# Surrogate-model predictions for possibly hypothetical materials (not calculations)

Compound; Theory; Remark; Volumetric mass density [g/cm^3]
glassy In₀.₆₂Ge₀.₂₉Al₀.₀₉O₁.₆₄₅; ML-r2SCAN+rVV10; a learned potential made the glass; 5.91